Neural-network predictions for known or invented materials (not first-principles results).

[ML-r2SCAN+U, with HSE06's ε∞] monoclinic AlFeNa₂Si₄O₁₂ (C2): static dielectric constant κ = 8.1
[ML-r2SCAN, with HSE06's ε∞] monoclinic VNbCuO₆ (C2/m): static dielectric constant κ = 21.0